* V8Cu4Sn2Pd3Rh2 (Imma): ML-r2SCAN E_f -0.21 eV/atom
* single-layer MoSi2N4 in contact with Sn(101): ML-r2SCAN+rVV10 with HSE06 band edges (remark: this method failed a lab check) n-type Schottky barrier height 0.44 eV
* ScSnO (P4/nmm), neutral O-site vacancy (VO), oxygen chemical potential at its upper limit: ML-r2SCAN formation energy E_f 5.85 eV
* LaAg5 (P6/mmm): ML-r2SCAN bulk resistivity at room temperature 26.4 uOhm cm
* Nd2Pd11In3Th4O10 (I4/mmm): ML-r2SCAN shear modulus 50 GPa
* RbNa2GeF8 (P2/m): ML-r2SCAN average electron effective mass 19.1 mₑ
* cubic TiC(100) with a cubic SrO(100) overlayer: ML-r2SCAN+rVV10 (remark: this method failed a lab check) work of separation (WoS) 0.78 J/m^2
* BaCu2BS4(101) (I-42m): ML-r2SCAN vacuum work function 4.28 eV
* Ag2HfSe2S (Cmc21): ML-r2SCAN+rVV10 (remark: without LO-TO splitting) highest optical phonon frequency at Γ 332 cm-1
* ZnBeGe2O4 (I-4): ML-r2SCAN κ_L (avg., isotopically pure, 300 K, r2SCAN-BTE) 8.7 W/m-K
* I41/a BaWO4(001) on I41/a CaZnF4(001): ML-r2SCAN+rVV10 (remark: this method failed a lab check) work of separation (WoS) 1.12 J/m^2
* Sc6Si10O29 (C2), Mg substituting for Sc (MgSc): ML-r2SCAN with HSE06 band edges (remark: further charges may be stable) acceptor ionization energy (0/1-) 1.73 eV
* P63mc AlN(11-20) on I-42d CuPN2(110), fit 4: ML-r2SCAN+rVV10 with HSE06 band edges E_v(AlN) - E_v(CuPN2) -1.23 eV
* β-AlGaO3/β-AlxIn1−xGaO3 (x = 0.75) heterostructure, (001) orientation, at the in-plane lattice constant of β-Al0.5Ga1.5O3: an ML model of a dielectric-dependent hybrid + SOC (remark: this method failed a lab check) E_v(β-AlGaO3) - E_v(β-Al0.75In0.25GaO3) -0.11 eV
* Ge3P4 (I-43d): ML-r2SCAN high-frequency dielectric constant ε_∞ 14.8
* β-Ca3Al2N4: ML-HSE06 predicted bandgap energy 3.74 eV
* amorphous Ta45Hf25La22Y8 oxide: ML-r2SCAN+rVV10 (remark: a learned potential made the glass) elastic modulus (E) 102 GPa
* bilayer ThTe2: ML-r2SCAN+rVV10 (remark: this method failed a lab check) reversible work of separation per unit interface area 0.255 J/m^2
* MgLiAl2 (P21/c), diffusion of interstitial Mg, path: the easiest: ML-HSE06 on a learned potential's paths migration barrier 0.22 eV
* ordered Ba0.25Sr1.75LiReN4 (C2/m): ML-HSE06 high-frequency dielectric constant ε_∞ 4.78
* K2HgTiTe4(110) (I-42m), from the bulk band edges: ML-HSE06 ionization energy 3.82 eV
* ZnTi3O7 (Cc): ML-HSE06 low-frequency dielectric constant 42.5
* cubic ZrRu(100) with a hexagonal Ti(0001) overlayer: ML-r2SCAN+rVV10 (remark: this method failed a lab check) work of separation (WoS) 5.12 J/m^2
* Ti10Co3PdO19 (P-3m1): ML-r2SCAN predicted bandgap energy 0.00 eV
* non-crystalline zinc tin indium oxide (Zn0.7Sn0.2In0.1O1.25): ML-r2SCAN+rVV10 (remark: a learned potential made the glass) density 6.06 g/cm³
* amorphous As30Ga13In6Se51: ML-r2SCAN+rVV10 (remark: a learned potential made the glass) formation energy -0.27 eV/atom
* Al2TeS (Pnma): ML-r2SCAN+D4 K_0 24.4 GPa
* AlGeTe (P-3m1): ML-r2SCAN and PBEsol+U low-frequency dielectric constant 10.9
* BaGa2O4 (P21/c), T/K = 300: ML-r2SCAN lattice contribution to thermal conductivity in the isotopically pure limit 1.45 W/m-K
* Hf2Ni9Ge (P4/mmm): ML-r2SCAN K_0 203 GPa
* Tl2TeS2 (I41md): ML-DD-r2SCANH with spin-orbit coupling predicted bandgap energy 1.50 eV
* Cs2Sb3Te6 (C2/m): ML-r2SCAN bulk resistivity at room temperature 142 uOhm cm